Surrogate-model predictions

formula & symmetry & case & theory & remark & result \\
\hline
4H-SiC & - & chromium–oxygen complex (Cr_i–O_C) & estimated HSE06 & shallow levels aren't counted & (0/-) defect level above the top of the valence band 3.08 eV \\
zinc-blende GaAs & - & arsenic–aluminum complex (As_i–Al_Ga) & ML-predicted HSE06 & shallow levels aren't counted & (+/0) defect level above the top of the valence band 0.74 eV \\
hexagonal GeO2 & - & hydrogen–tin complex (H_i–Sn_Ge) & ML-HSE06 & shallow levels aren't counted & (+/-) defect level above the top of the valence band 4.38 eV \\
wurtzite BeO & - & fluorine–lithium complex (F_i–Li_Be) & surrogate HSE06 & shallow levels aren't counted & (+/0) defect level above the top of the valence band 0.24 eV \\
α-quartz SiO2 & - & yttrium–arsenic complex (Y_Si–As_Si) & surrogate HSE06 & shallow levels aren't counted & (+/0) defect level above the top of the valence band 1.12 eV \\
B4 ZnO & - & potassium–carbon complex (K_i–C_O) & surrogate HSE06 & shallow levels aren't counted & (+/0) defect level above the top of the valence band 1.46 eV \\
diamond-cubic Ge & Fd-3m & vacancy of Ge next to interstitial N & ML-estimated HSE06 & shallow levels aren't counted & (+/0) defect level above the top of the valence band 0.04 eV \\
zinc-blende Si0.5Ge0.5 & - & fluorine–arsenic complex (F_i–As_Ge), ordered alloy phase & ML-estimated HSE06 & shallow levels aren't counted & (2+/0) defect level above the top of the valence band 0.02 eV \\